A fitted model's guesses for real and hypothetical materials (not calculations):

| formula | theory | free energy of segregation to grain boundaries [eV] |
|---|---|---|
| molybdenum containing dissolved iridium at 500 kelvin | ML-r²SCAN | -1.30 |
| ruthenium containing dissolved bromine at 750 kelvin | ML-r²SCAN | -1.55 |
| copper containing dissolved beryllium at 800 kelvin | ML-r²SCAN | -0.40 |
| Hf in Au at 550 K | ML-r²SCAN | -0.18 |
| palladium containing dissolved oxygen at 900 kelvin | ML-r²SCAN | -0.49 |
| aluminum containing dissolved cadmium at 850 kelvin | ML-r²SCAN | -0.37 |
| Pd in Mo at 600 K | ML-r²SCAN | -1.17 |
| palladium containing dissolved thallium at 600 kelvin | ML-r²SCAN | -0.27 |
| ruthenium containing dissolved zinc at 600 kelvin | ML-r²SCAN | -0.47 |
| F in Pt at 450 K | ML-r²SCAN | -0.68 |
| In in Pd at 750 K | ML-r²SCAN | -0.09 |
| copper containing dissolved hydrogen at 900 kelvin | ML-r²SCAN | -0.19 |
| silver containing dissolved strontium at 600 kelvin | ML-r²SCAN | -0.90 |
| tungsten containing dissolved yttrium at 900 kelvin | ML-r²SCAN | -1.85 |
| Te in Al at 500 K | ML-r²SCAN | -1.09 |
| Au in Cu at 650 K | ML-r²SCAN | -0.33 |